All values below are estimates from a machine-learned model of what the named method would give, not calculations or measurements. Some random noise has been added.

Within ML-predicted r2SCAN, the relaxed work of separation for Rh(001) on La2O3(0001) (A-type sesquioxide structure) with 3.7 atoms of O per square nanometre between them (remark: not checked against measurements) comes to 1.2 J/m2.
This section concerns Ni(111) bonded to X2 oxyorthosilicate-type Y2SiO5(-111) with Zr at a coverage of 0.38 ML in between (remark: not checked against measurements), whose film-substrate work of separation (including relaxation, with the impurity remaining on the surface where it is more stable) in ML-predicted r2SCAN is 1.6 J/m².
For a system consisting of delafossite-type PtCoO2(01-12) coated with Pd(001), with an amount of B equivalent to 0.89 ML at the boundary (remark: this method has passed no lab check, and failed one on pairs that react), the ML-predicted r2SCAN+rVV10 work of separation is 2.22 J/m2.
Density functional theory with ML-predicted r2SCAN puts the separation energy per unit area (after relaxation, impurity kept on the side that minimizes the energy) for V(110) in contact with TeO2(101) (paratellurite structure) across an interface containing 9.3 atoms of B per square nanometre (remark: not checked against measurements) at about 2.86 J/m².
As for the Cr(110)/Pb-ended tetragonal perovskite-type PbTiO3(100) interface after the addition of F at a coverage of 2/3 ML (remark: this method failed a lab check: a work of adhesion's change between two substrates), the relaxed work of separation (cost per unit area of detaching the film, with the impurity on the more favourable face) with ML-predicted r2SCAN+rVV10 comes out at 0.7 J/m².
[ML-predicted r2SCAN+rVV10] The work of separation (relaxed separated slabs minus the joined interface, per unit area, with the impurity on its preferred side) for a film of Be(0001) on rhombohedral MoB2-type MoB2(10-14) with O at 0.19 monolayer coverage at the interface (remark: this method has passed no lab check, and failed one on pairs that react) is 2.5 J/m2.
According to ML-predicted r2SCAN+rVV10, the relaxed work of adhesion for the Pd(001)-on-ζ-Fe2N-type W2C(111) interface carrying 1.0e15 atoms/cm² of O (remark: this method has passed no lab check, and failed one on pairs that react) equals 1.5 J/m2.
